Machine-learning estimates for materials that may not exist

## CsPdBr3 [C2/m]
ML-r2SCAN+U+rVV10 and HSE06 results
total (electronic + ionic) dielectric constant: 5.83

## Sr₉Sn₂GeAs₁₂ [I4̄2d]
ML-r2SCAN and r2SCAN+rVV10 results
total (electronic + ionic) dielectric constant: 18.9

## Ga₃In₂As₅ [C2]
ML-HSEsol results
total (electronic + ionic) dielectric constant: 13.7

## TlFe₃(SeO₄)₂(OH)₆ [P2]
ML-r2SCAN+U and HSE06 results
total (electronic + ionic) dielectric constant: 11.1

## Y₂Al₅Ga₃O₁₅ [Pbcm]
ML-HSE06 results
total (electronic + ionic) dielectric constant: 12.2

## Ag₃SbS₄ [Pmn2₁]
ML-r2SCAN results
total (electronic + ionic) dielectric constant: 10.6

## Au₃VO₄·8H₂O [P1]
ML-r2SCAN and r2SCAN+rVV10 results
total (electronic + ionic) dielectric constant: 6.51

## Sr₂Te₃O₈ [C2/c]
ML-r2SCAN results
total (electronic + ionic) dielectric constant: 11.9

## Ba₃LaInSe₆ [R3̄c]
ML-r2SCAN and r2SCAN+rVV10 results
total (electronic + ionic) dielectric constant: 15.2

## MnPuO₄ [Imma]
ML-r2SCAN+U, with HSE06's ε∞ results
total (electronic + ionic) dielectric constant: 19.1

## Ba₄PtO₆ [R3̄c]
ML-r2SCAN results
total (electronic + ionic) dielectric constant: 17.5

## Ag₂HgAuF₇ [C2/c]
ML-r2SCAN+U and HSE06 results
total (electronic + ionic) dielectric constant: 8.1

## MgCdSe₂ [Amm2]
ML-r2SCAN and r2SCAN+rVV10 results
total (electronic + ionic) dielectric constant: 8.0

## RbVSbF6 [P3]
ML-r2SCAN+U+rVV10 and HSE06 results
total (electronic + ionic) dielectric constant: 9.1

## H₂AlBO₄ [R3̄m]
ML-r2SCAN results
total (electronic + ionic) dielectric constant: 6.54

## AlVO4 [I41/a]
ML-r2SCAN results
total (electronic + ionic) dielectric constant: 17.9

## RbAgS [I4/mmm]
ML-r2SCAN results
total (electronic + ionic) dielectric constant: 6.38

## Ba3CoIrO6 [C2/c]
ML-r2SCAN+U and HSE06 results
total (electronic + ionic) dielectric constant: 14.8

## LiLa₂SbO₆ [P2₁/c]
ML-r2SCAN results
total (electronic + ionic) dielectric constant: 22.0

## Sb₄Te₃S₃ [R3m]
ML-r2SCAN and r2SCAN+rVV10 results
total (electronic + ionic) dielectric constant: 152

## BaO [Amm2]
ML-r2SCAN results
total (electronic + ionic) dielectric constant: 28.0

## Fe32O35 [P4/mbm]
ML-r2SCAN+U and HSE06 results
total (electronic + ionic) dielectric constant: 17.2

## FrCeSe₂ [C2/c]
ML-r2SCAN and r2SCAN+rVV10 results
total (electronic + ionic) dielectric constant: 11.4

## TeS₂ [Fdd2]
ML-r2SCAN results
total (electronic + ionic) dielectric constant: 12.0

## Tl2SbF·H2O [P21]
ML-r2SCAN and r2SCAN+rVV10 results
total (electronic + ionic) dielectric constant: 16.4

## FeBrCl [C2/m]
ML-r2SCAN+U+rVV10 and HSE06 results
total (electronic + ionic) dielectric constant: 6.19

## Ba2AlO3F [P4/nmm]
ML-r2SCAN results
total (electronic + ionic) dielectric constant: 14.6

## alpha-Mn₂SiO₄
ML-r2SCAN and PBEsol+U results
total (electronic + ionic) dielectric constant: 10.0

## Zn₃P₂S₈ [P1̄]
ML-r2SCAN results
total (electronic + ionic) dielectric constant: 7.9

## DyAl₄GePS₅ [Cc]
ML-r2SCAN results
total (electronic + ionic) dielectric constant: 11.0

## Ce₄As₂O₉ [P1]
ML-r2SCANh results
total (electronic + ionic) dielectric constant: 15.4

## Ba9Li16Ca3O20 [P21]
ML-r2SCAN results
total (electronic + ionic) dielectric constant: 18.5